ML-r2SCAN with HSE06 band edges gives a Pd2B contact on AlGaSb2(110) (remark: this method failed a lab check) a Schottky barrier Φn of 0.44 eV.
ML-HSE06 gives BiAl3(ScO3)4 (R32) an ion-clamped dielectric constant of 4.18.
ML-r2SCAN with hybrid band edges gives amorphous Sn0.6Hf0.4O1.22N0.52 on 4H-SiC (remark: a learned potential made the glass; this method failed a lab check) an electron injection barrier of -1.17 eV.
ML-r2SCAN predicts that Sc6HO (P-31c) has a predicted VBM–CBM gap of 0.00 eV.
ML-r2SCAN gives YMg2In(101) surface (P4/mmm) a workfunction of 3.48 eV.
ML-BEEF-vdW, on RPBE's structures gives IrAs(001) surface (P4/nmm) a H adsorption energy (BEEF-vdW) of 0.08 eV.
ML-r2SCAN gives Ti2CuSn(111) surface (P4/mmm) a workfunction of 4.27 eV.
ML-r2SCAN gives LiAl2Hf2NbO10 (Amm2) an ion-clamped dielectric constant of 3.75.
ML-r2SCAN+U gives BaCa2V2O8 (I41cd) (temp. 300 K) a lattice thermal conductivity κ_pure of isotopically pure material of 1.28 W m-1 K-1.
ML-r2SCAN+rVV10 gives a NbSe3(001)/cubic ZnS(110) stack (remark: this method failed a lab check) a W_sep of 0.29 J/m2.
ML-r2SCAN predicts that a Sc3Si5 contact on c-BN(001) has a specific interface energy γi of 2.80 J/m2.
ML-r2SCAN with HSE06 band edges predicts that Zr_Ca in Ca2NF (Fd-3m) (growth conditions most conducive to defect formation) (remark: further charges may be stable) has a defect formation energy at mid-gap of 0.10 eV.
ML-r2SCAN gives CsSbSe2 (P21/c) an isotope-pure κph at room temperature, averaged over directions (BTE, r2SCAN) of 0.44 W m-1 K-1.
ML-r2SCAN+rVV10 gives a Rb2O(100)/SrGa4O7(100) stack (remark: this method failed a lab check) a W_sep of 1.50 J/m2.
ML-HSE06 gives S_As in NaW2O5(AsO4) (P212121) (remark: further charges may be stable) a (+1/0) defect level above the top of the valence band of 3.11 eV.
ML-r2SCAN predicts that Cs8Li4Ge12SbN3 (R3) has a predicted VBM–CBM gap of 1.75 eV.
ML-r2SCAN+rVV10 gives neutral Vac_As in InAs (P63mc) (As-rich limit) an energy of formation of 2.74 eV.
ML-HSE06 gives ThO2 (I4mm) a predicted VBM–CBM gap of 5.75 eV.
ML-r2SCAN predicts that the (112) surface of V5Fe10Pt4Si (I4/m) has a surface energy σ of 2.32 J/m2.
ML-r2SCAN with HSE06 band edges gives a ScAu contact on AlGaN2(10-10) (remark: this method failed a lab check) a Schottky barrier Φn of 1.52 eV.
ML-r2SCAN+rVV10 with HSE06 band edges gives the LaAsTe(001)/RbCl(110) interface a barrier height for holes going from the film to the substrate of 4.15 eV.
ML-r2SCAN+rVV10 predicts that two-layer PbPHS3 (remark: this method failed a lab check) has a work of separation W_sep of 0.285 J/m2.
ML-r2SCAN+U+rVV10 gives Sn2P2O7(01-1) surface (P-1) a surface energy σ of 0.36 J/m2.
ML-DD-r2SCANH with spin-orbit coupling gives TiGeO3 (R3m) a predicted VBM–CBM gap of 3.34 eV.
ML-r2SCAN gives largely disordered Ni3Zr on amorphous HfO2 with 7 O/nm² between them (remark: a learned potential made the glass) a work of separation W_sep without relaxation of 3.59 J/m2.
ML-r2SCAN predicts that S as a dilute alloying solute in Ru (P63/mmc) has a heat of solution ΔH_sol from the pure element of 1.65 eV.
ML-r2SCAN+rVV10 with HSE06 band edges gives ML h-BN in contact with TiS2 (remark: this method failed a lab check) a Schottky barrier Φn of 3.99 eV.
ML-r2SCAN+rVV10 predicts that the (10-17) surface of As4O3S3 (P31m) has an ionization potential of 5.79 eV.
ML-r2SCAN+rVV10 gives amorphous Ta59Si28Mo13 oxynitride with 19% N (remark: a learned potential made the glass) a formation energy of -2.58 eV atom⁻¹.
ML-r2SCAN+rVV10 gives ZnSi2SnB2As6 (I-4) a K0 of 85 GPa.
ML-r2SCAN gives a Mg contact on diamond(001) a specific interface energy γi of 3.50 J/m2.
ML-r2SCAN, quasi-harmonic to first order predicts that Th2SnO5 (P4/nmm) has an average linear CTE at room temperature (r2SCAN) of 9.7 ×10⁻⁶ K⁻¹.